1. monoclinic ZnSi2O5 (P21, monoclinic), (100) facet: ML-r²SCAN+rVV10 valence band maximum below the vacuum level 7.2 eV
2. Cs3OF (P21/m): ML-DFT-r2SCAN r2SCAN-calculated ε_inf 3.2
3. 77TiO2–23PbO glass (mol%): ML-DFT-r2SCAN (remark: a learned potential made the glass) static dielectric constant 31
4. monoclinic Sc4Al2In3As9 (P21, monoclinic): ML-DFT-r2SCAN K0 65 GPa
5. monoclinic PuSc2AlCo5B4 (Pm, monoclinic): ML-DFT-r2SCAN room-temperature resistivity 62 micro-ohm cm
6. TaAl3–InGaAs2(001) interface: ML-DFT-r2SCAN interfacial energy per unit area (γ_int) 1.1 J/m2
7. YZn12–Ge(111) interface: ML-r²SCAN with HSE06 band edges (remark: this method failed a lab check) n-type SBH 0.5 eV
8. hexagonal Ti2Ru5SiB2 (P63/mmc, hexagonal): ML-DFT-r2SCAN estimated band gap 0.0 eV
9. monoclinic Rb4Zn3Co3Cu2F24 (P21/m, monoclinic): ML-DFT-r2SCAN plasma energy ħω_p 0.4 eV
10. orthorhombic Ba3Ga(CO3)F7 (Cmcm, orthorhombic), neutral V_C, C-rich conditions: ML-DFT-r2SCAN defect formation enthalpy ΔHf 6.9 eV
11. ScPd on InAs(001): ML-r²SCAN with HSE06 band edges (remark: this method failed a lab check) n-type SBH -0.6 eV
12. C13H16O4 (P-1): ML-DFT-HSE06 estimated band gap 4.3 eV
13. orthorhombic SrRh2Al3 (Fmm2, orthorhombic): ML-PBEsol with spin–orbit coupling room-temperature resistivity 33 micro-ohm cm
14. tetragonal CuS6Br2 (I-42d, tetragonal): ML-r²SCAN+rVV10 electron effective mass 9 m_e
15. TiRuIrGa (F-43m): ML-DFT-HSE06 estimated band gap 0.3 eV
16. Al2TiO5 (Pnnm): ML-DFT-HSE06 estimated band gap 4.7 eV